A fitted model's guesses:

Task: estimate the ML-r2SCAN+rVV10 result for monoclinic copper germanium sulfide (010) on a bct protactinium(110) substrate (remark: this method failed a lab check).
Answer: work of separation 2.8 J/m2

Q: What does ML-r2SCAN+rVV10 give for orthorhombic nickel monosilicide (111) on a trirutile zinc antimonate (100) substrate (remark: this method failed a lab check)?
A: The work of separation is 2.5 J/m2.

Task: estimate the ML-r2SCAN+rVV10 result for tetragonal Ti₅Te₄(100) on a monoclinic gallium oxide (100) substrate (remark: this method failed a lab check).
Answer: work of separation 0.3 J/m2

Q: What does ML-r2SCAN+rVV10 give for monoclinic Nb₂Se₃(101̄) on a rhombohedral Al₆Ge₅(101̄1) substrate (remark: this method failed a lab check)?
A: The work of separation is 0.9 J/m2.

Task: estimate the ML-r2SCAN+rVV10 result for cubic indium antimonide (110) on a L10 platinum manganese (101) substrate (remark: this method failed a lab check).
Answer: work of separation 1.7 J/m2

Q: What does ML-r2SCAN+rVV10 give for cubic cesium hexachloroplatinate (110) on an AlGaP₂(100) (P4̄m2) [zincblende (110)] substrate (remark: this method failed a lab check)?
A: The work of separation is 0.4 J/m2.

Task: estimate the ML-r2SCAN+rVV10 result for silica(101) (P4₁2₁2) on an orthorhombic Ag₃Sn(100) substrate (remark: this method failed a lab check).
Answer: work of separation 1.6 J/m2

Q: What does ML-r2SCAN+rVV10 give for tetragonal calcium hydride chloride (001) on a monoclinic yttrium niobate (010) substrate (remark: this method failed a lab check)?
A: The work of separation is 0.5 J/m2.